Within ML-HSE06, AuTa₁₄S₂ (space group I4/mmm) is found to have an estimated band gap of 0.00 eV.

Sc2CdSe4 (space group Fd-3m) was studied in ML-G0W0 with spin-orbit coupling, where its estimated band gap equals 1.58 eV.

Within ML-HSE06, Tl₇RuAs₁₆ (space group Pmmm) is found to have an estimated band gap of 0.00 eV.

Within ML-HSE06, Al₂RaH₈ (space group P2₁2₁2) is found to have an estimated band gap of 4.68 eV.